# Approximate values from a learned model for real and hypothetical materials (not calculations)

ML-r2SCAN+rVV10 run on non-crystalline 40ZrO2–38HfO2–22TiO2 (mol%) (remark: a learned potential made the glass) finished: volumetric mass density = 6.7 g/cc
ML-r2SCAN+rVV10 run on Cu12Ga5Al7S24 (P1), (100) surface finished: valence band maximum below the vacuum level = 5.3 eV
ML-r2SCAN+rVV10 with HSE06 band edges run on P21 HfZrO4(001) [ferroelectric hafnia (100)] on P21/m TiS3(001) finished: VBO (HfZrO4 relative to TiS3) = -2.4 eV
ML-HSE06+SOC run on interface of InSb with AlP1−xSbx (x = 0.6875), (001) orientation, at the in-plane lattice constant of InSb (remark: this method failed a lab check) finished: CBO (AlP0.3125Sb0.6875 relative to InSb) = 0.2 eV
ML-DFT-r2SCAN run on P solute in Ir at 750 K finished: free energy of solute segregation to grain boundaries = -1.8 eV
ML-r2SCAN+rVV10 run on 2L-CoBi2O3Br2 (remark: this method failed a lab check) finished: energy per unit area required to separate the layers = 0.31 J m⁻²
ML-DFT-r2SCAN run on BaMnCdC2 (P4/nmm, No. 129) finished: formation energy per atom = 0.0 eV atom⁻¹
an ML model of a dielectric-dependent hybrid+SOC run on interface of SrZrxHf1−xO3 (x = 0.25) with NaSbO3, (001) orientation, at the in-plane lattice constant of Ba0.5Sr0.5TiO3 (remark: this method failed a lab check) finished: VBO (SrZr0.25Hf0.75O3 relative to NaSbO3) = 0.3 eV
ML-r2SCAN+rVV10 run on NaClO4·2H2O (P-1, No. 2) (remark: without LO-TO splitting) finished: highest phonon wavenumber at q = 0 (without LO–TO splitting) = 3775 cm-1
ML-HSEsol run on Sc8Al7SnBi16 (I-4, No. 82) finished: estimated energy gap = 0.0 eV
ML-HSE06+SOC run on interface of Si1−xGex (x = 0.625) with GaAs, (001) orientation, at the in-plane lattice constant of Si0.5Ge0.5 (remark: this method failed a lab check) finished: CBO (GaAs relative to Si0.375Ge0.625) = 0.1 eV
ML-DFT-r2SCAN run on Rb8O2Cl3 (31-1) (C2/m, No. 12) finished: work function φ = 1.9 eV